Surrogate-model predictions

formula  method  remark  work of separation [J/m²]
AgMg (110)/AlF3 (11−20) (rhombohedral trifluoride structure) interface  estimated r2SCAN+rVV10  this method failed a lab check: a work of adhesion's change between two substrates  0.5
AlB2 (10-11) (P6/mmm)/V3B4 (001) (Immm)  estimated r2SCAN+rVV10  -  4.5